{"formula": "ordered Mg0.8Cd0.2Te", "sg": "P3m1, trigonal", "case": "migration of the Cd vacancy, ion charge: 2, path: the easiest", "xc": "ML-r2SCAN+rVV10 on a learned potential's paths", "diffusion barrier [eV]": 0.9}
{"formula": "ordered Mg0.125Zn0.875Se", "sg": "F-43m, cubic", "case": "Mg_i migration, ion charge: 2, path: the easiest", "xc": "ML-HSE06 on a learned potential's paths", "diffusion barrier [eV]": 0.8}
{"formula": "Lu3LaRh2W2O12", "sg": "P1, triclinic", "case": "migration of the Lu vacancy, ion charge: 2, path: the easiest", "xc": "ML-r2SCAN+U on a learned potential's paths", "diffusion barrier [eV]": 2.9}
{"formula": "Rb3IrO5", "sg": "Cmcm", "case": "Rb migration by the vacancy mechanism, charge: 3, path: the easiest", "xc": "ML-r2SCAN on a learned potential's paths", "diffusion barrier [eV]": 0.5}
{"formula": "Mo3Ge", "sg": "Pm-3n, cubic", "case": "migration of the Mo vacancy, path: the easiest", "xc": "ML-r2SCAN on a learned potential's paths", "diffusion barrier [eV]": 1.6}
{"formula": "CrMoRu8C3", "sg": "Cm, monoclinic", "case": "migration of the C vacancy, path: the easiest", "xc": "ML-r2SCAN on a learned potential's paths", "diffusion barrier [eV]": 2.5}
{"formula": "ordered Zr0.75Ti0.25N", "sg": "Pm-3m, cubic", "case": "migration of the N vacancy, path: the easiest", "xc": "ML-r2SCAN on a learned potential's paths", "diffusion barrier [eV]": 2.7}
{"formula": "Al8SbP7", "sg": "F-43m", "case": "Al migration by the vacancy mechanism, charge: 3, path: the easiest", "xc": "ML-r2SCAN on a learned potential's paths", "diffusion barrier [eV]": 1.8}
{"formula": "Ba5Sn2As6", "sg": "I213", "case": "Ba migration by the vacancy mechanism, charge: 2, path: the easiest", "xc": "ML-HSE06 on a learned potential's paths", "diffusion barrier [eV]": 0.7}
{"formula": "Hf7SiO16", "sg": "P-1, triclinic", "case": "migration of the Si vacancy, ion charge: 2, path: the easiest", "xc": "ML-r2SCAN on a learned potential's paths", "diffusion barrier [eV]": 2.8}
{"formula": "Li2MnSnS4", "sg": "I-42m, tetragonal", "case": "migration of the Li vacancy, ion charge: 1, path: the easiest", "xc": "ML-HSE06 on a learned potential's paths", "diffusion barrier [eV]": 0.7}
{"formula": "Nd5CuBi3", "sg": "P63/mcm", "case": "Nd migration by the vacancy mechanism, path: the easiest", "xc": "ML-r2SCAN+rVV10 on a learned potential's paths", "diffusion barrier [eV]": 1.0}
{"formula": "ordered Gd3Ta0.75Nb0.25O7", "sg": "R3, rhombohedral", "case": "migration of the Nb vacancy, ion charge: 2, path: the easiest", "xc": "ML-r2SCAN on a learned potential's paths", "diffusion barrier [eV]": 3.0}
{"formula": "K2LiAs3O9", "sg": "Pn-3, cubic", "case": "migration of the As vacancy, ion charge: 3, path: the easiest", "xc": "ML-HSE06 on a learned potential's paths", "diffusion barrier [eV]": 1.7}
{"formula": "Ba2Sc2O5", "sg": "P312", "case": "Ba migration by the vacancy mechanism, charge: 2, path: the easiest", "xc": "ML-r2SCAN on a learned potential's paths", "diffusion barrier [eV]": 1.4}
{"formula": "SiGeC6O16", "sg": "P-4", "case": "C migration by the vacancy mechanism, charge: 4, path: the easiest", "xc": "ML-r2SCAN on a learned potential's paths", "diffusion barrier [eV]": 1.7}
{"formula": "Au2S5AgB2", "sg": "P4/mbm, tetragonal", "case": "S_i migration, path: the easiest", "xc": "ML-r2SCAN on a learned potential's paths", "diffusion barrier [eV]": 0.5}
{"formula": "LiMn4O8", "sg": "Cm, monoclinic", "case": "Mn_i migration, ion charge: 2, path: the easiest", "xc": "ML-r2SCAN+U on a learned potential's paths", "diffusion barrier [eV]": 1.3}
{"formula": "ordered In0.75Ga0.25Sb", "sg": "P-43m, cubic", "case": "migration of the In vacancy, ion charge: 3, path: the easiest", "xc": "ML-r2SCAN+rVV10 on a learned potential's paths", "diffusion barrier [eV]": 1.5}
{"formula": "Ca5Sb3F", "sg": "I4/mcm, tetragonal", "case": "Ca_i migration, ion charge: 2, path: the easiest", "xc": "ML-HSE06 on a learned potential's paths", "diffusion barrier [eV]": 0.3}
{"formula": "Al5C3As", "sg": "P6_3mc, hexagonal", "case": "migration of the Al vacancy, ion charge: 3, path: the easiest", "xc": "ML-HSE06 on a learned potential's paths", "diffusion barrier [eV]": 1.3}
{"formula": "Ca3SnTe4", "sg": "P4/mmm", "case": "Te migration by the vacancy mechanism, charge: 2, path: the easiest", "xc": "ML-HSE06 on a learned potential's paths", "diffusion barrier [eV]": 1.3}
{"formula": "GeSb4O7", "sg": "P-3m1, trigonal", "case": "migration of the Ge vacancy, ion charge: 2, path: the easiest", "xc": "ML-r2SCAN+rVV10 on a learned potential's paths", "diffusion barrier [eV]": 1.6}
{"formula": "MgBa3Te4", "sg": "P-43m, cubic", "case": "Mg_i migration, ion charge: 2, path: the easiest", "xc": "ML-HSE06 on a learned potential's paths", "diffusion barrier [eV]": 0.6}